# Properties predicted by machine learning for materials that may not exist

ML-r2SCAN+U and HSE06 run on FeTaO4 [C2/m, No. 12] finished: static dielectric constant = 17.2
ML-DFT-r2SCAN run on Ge2SbO6 [P42/mnm, No. 136], Sb–Ge exchange defect, charge: 0 finished: energy to exchange two nearby atoms = -0.07 eV